Estimates, from a fitted model

Columns: ML-estimated band gap [eV]; ML-estimated volume per atom [Å³/atom]; ML-estimated hardness [GPa]
Mg2Mo2.3Se0.7O8 3.41, 15.2, 4.89
Cd3P3Sm [P6_3/mmc] 0.87, 23, 3.56
Na0.2Ag0.8I 2.72, 34, 0.388
NaBaB5Se9 2.50, 23, 3.00
CsTiPO5 3.30, 14.7, 5.9
Ga1.5In0.5Se3 2.27, 26, 3.23
RbMgP 1.83, 27, 2.60
NbTiGdO6 3.77, 12.2, 6.6
InP0.49Sb0.51 0.57, 29, 3.61
Lu0.17Ho0.83VO4 3.72, 13.2, 7.0
SnNi2La2Se2S5 0.98, 22, 2.94
K0.06Rb0.94TmS2 3.95, 26, 2.14
NaNb3(GeO6)2 3.73, 12.9, 8.3
Ba2GeBi4Se10 0.85, 29, 1.56
PdOS 1.34, 16.1, 4.60
BaRb2Sb 0.79, 46, 0.70
Rb3LaI3.6Br2.4 4.39, 45, 0.51
Cs1.2K0.8Cd3Te4 2.25, 37, 0.92
NbTiSmO6 3.54, 12.5, 7.0
BaAg2Sn0.25Ge0.75Se4 1.53, 27, 1.57
AgAl0.7In0.3Se2 [I-42d] 2.13, 25, 1.85
Na0.03Cs0.97Lu7S11 2.11, 25, 3.80
LiBr0.14I0.86 5.83, 26, 0.315
Ba2CeO4 3.76, 18.4, 5.3